Neural-network predictions for real and hypothetical materials (not first-principles results):

With ML-r²SCAN+U, we obtain for CuMgMnO4 (Imma) a saturation magnetic polarisation J$_s$ of 0.34 T.

With ML-r²SCAN, we obtain for barium zinc aluminum silicide (Ba$_2$Zn$_4$AlSi$_3$) (P$\bar{4}$m2) a hydrostatic bulk modulus of 62 GPa.

Calculations on Zn$_2$SiO$_3$Cl$_2$ (I4/m) with ML-r²SCAN shifted to the HSE06 gap yield a direct optical absorption coefficient α at λ = 589 nm of 0 per μm.

With ML-r²SCAN, we obtain for the Cu-Mo-Au compound Cu$_4$MoAu (P4/mmm) a Weiss temperature θ$_W$ of 174 K.

Calculations on hafnium palladium antimonide (HfPd$_2$Sb$_5$) (I4$_1$md) with ML-r²SCAN yield an elastic modulus (E) of 83 GPa.

Calculations on Cs2Hf2TlCuSe4S2 (Cmcm) with ML-r²SCAN shifted to the HSE06 gap yield a long-wavelength Δn of 0.3.

Calculations on BeZnSi$_2$P$_4$ (I$\bar{4}$) with ML-r²SCAN yield an ionic contribution to the dielectric constant of 1.6.

Calculations on HfCl4 (Fdd2) with ML-PBEsol+U yield a n of 1.8.

Calculations on P63/mmc V2AlC(0001) on Pnma Sb2Se3(100) with ML-r²SCAN+rVV10 yield an interface dipole Δ of 0.1 eV.

Calculations on lutetium tungsten nitride (LuWN$_3$) (R3c) with ML-r²SCAN yield an energy spacing of the two uppermost valence bands of 0.09 eV.

Calculations on Sm$_4$GeBiTe$_6$Se$_4$ (P2$_1$3) with ML-r²SCAN + spin-orbit coupling (remark: 4f levels left out) yield a r²SCAN bandgap including SOC of 0.3 eV.

Calculations on the La-Ag-Pd-Cr compound La$_2$AgPd$_4$Cr$_3$ (P$\bar{4}$m2) with ML-r²SCAN yield an optical reflectivity R at 550 nm of 49 %.

Calculations on GdSBr (Pmmn) with ML-r²SCAN+rVV10 yield a mean-field estimate of the ordering temperature of 10 K.

Calculations on radium bismuth oxide (Ra$_2$Bi$_2$O$_5$) (P2$_1$/m) with ML-r²SCAN yield an energy spacing of the two uppermost valence bands of 0.03 eV.

Calculations on the Mo-Co-Rh compound Mo$_3$Co$_2$Rh$_3$ (Immm) with ML-r²SCAN yield a largest on-site spin moment (sphere-integrated) of 1.7 μ_B.

With ML-r²SCAN+U, we obtain for calcium iron rhodium oxide (Ca$_2$Fe$_3$RhO$_8$) (R$\bar{3}$m) an estimated V(∂E$_g$^dir/∂V) of 0.1 eV.

Calculations on Ca$_2$CoO$_3$Ga$_4$ (P$\bar{4}$m2) with ML-r²SCAN yield a cohesive energy (E$_{coh}$) of 4.4 eV atom⁻¹.

With ML-r²SCAN+rVV10 shifted to the HSE06 gap, we obtain for NpRb$_2$O$_2$F$_4$ (C2/m) a long-wavelength Δn of 0.15.

Calculations on Ba2RuO5 (P4/mmm) with ML-r²SCAN yield a lower limit of lattice thermal conductivity of 0.82 W/(m·K).

With ML-r²SCAN shifted to the HSE06 gap, we obtain for Er$_3$O$_2$F$_5$ (Pnma) a V-number of 76.

With ML-r²SCAN, we obtain for Dy2CoSi2 (C2/m) a lowest plasma frequency ω$_p$ of 1.5 eV.

Calculations on zirconium copper silicide (Zr$_2$Cu$_3$Si) (Fmmm) with ML-r²SCAN yield an optical reflectivity R at 633 nm of 56 %.

With ML-r²SCAN shifted to the HSE06 gap, we obtain for AgBi2SbO6 (R3) a n$_{⊥c}$ (λ = 589 nm) of 2.4.

Calculations on magnesium palladium telluride (MgPd$_3$Te$_6$) (P$\bar{3}$1m) with ML-r²SCAN yield a volume-specific absorption cross-section σ$_{abs}$/V of a small sphere in H₂O (400–700 nm) of 20 μm²/μm³.

With ML-r²SCAN + spin-orbit coupling, we obtain for Mg5Ag2F12 (C2/m) a k-linear conduction-band spin-splitting coefficient of 0.000 eV Å.

With ML-r²SCAN shifted to the HSE06 gap, we obtain for sodium lithium zinc oxide (NaLiZn$_3$O$_4$) (Cm) an estimated onset–gap separation (E$_{onset}$ − E$_{gap}$) of 0.03 eV.

Calculations on B at the P position (BP) in cubic Mg$_3$P$_2$ (growth conditions giving the lowest defect formation energy) with ML-r²SCAN with HSE06 band edges (remark: further charges may be stable) yield a formation energy in the -1 charge state with the Fermi level at the valence band maximum of 3.9 eV.

Calculations on AgAuSnSe4 (I-4) with ML-DD-r²SCANH with spin-orbit coupling yield an energy by which the lowest direct gap exceeds the band gap with the DD-r2SCANH functional of 0.11 eV.

Calculations on potassium sodium iridium oxide (K$_3$NaIrO$_4$) (C2/c) (at T = 300 K) with ML-r²SCAN yield a lattice thermal conductivity along the c axis of 1.4 W/(m·K).

Calculations on niobium bromide (Nb$_3$Br) (Pnma) with ML-r²SCAN yield a hydrostatic bulk modulus of 97 GPa.

Calculations on CoCa$_2$O$_3$F (P4/nmm) (at T = 300 K) with ML-r²SCAN+U yield a κ$_{lat}$ (grain size 100 nm) of 3.3 W/(m·K).

With ML-r²SCAN+U, we obtain for lithium calcium chromium hydride (LiCaCrH$_6$) (P$\bar{3}$1c) (at T = 300 K) a lattice contribution to the thermal conductivity of 10 W/(m·K).